## hexagonal LaGa2(10-12)/orthorhombic silver metasilicate (001) interface
ML-r2SCAN+rVV10 with HSE06 band edges results
remark: this method failed a lab check
Schottky barrier to the conduction band: 0.2 eV

## C2/m Pt3Si(110) on Fm-3m CaS(100), fit 2
ML-r2SCAN+rVV10 with HSE06 band edges results
remark: this method failed a lab check
Schottky barrier to the conduction band: 1.4 eV

## WC-type molybdenum phosphide (10-11)/α-SrTa2O6(101) interface
ML-r2SCAN+rVV10 with HSE06 band edges results
remark: this method failed a lab check
Schottky barrier to the conduction band: 1.1 eV

## Fm-3m Al(111) on P-62m CaP(10-10)
ML-r2SCAN+rVV10 with HSE06 band edges results
remark: this method failed a lab check
Schottky barrier to the conduction band: 0.3 eV

## fluorite-type nickel disilicide (110)/α-Ge3N4(10-10) interface
ML-r2SCAN+rVV10 with HSE06 band edges results
remark: this method failed a lab check
Schottky barrier to the conduction band: 1.9 eV

## orthorhombic niobium monoboride (001)/rhombohedral cuprous ferrite (01-12) interface
ML-r2SCAN+rVV10 with HSE06 band edges results
remark: this method failed a lab check
Schottky barrier to the conduction band: 0.8 eV

## P63/mmc Tb(10-10) on P4mm PbTiO3(100)
ML-r2SCAN+rVV10 with HSE06 band edges results
remark: this method failed a lab check; 4f levels left out
Schottky barrier to the conduction band: 0.2 eV

## hexagonal zinc(0001)/cubic Ca3SnO(110) interface, coincidence cell 2
ML-r2SCAN+rVV10 with HSE06 band edges results
remark: this method failed a lab check
Schottky barrier to the conduction band: 0.7 eV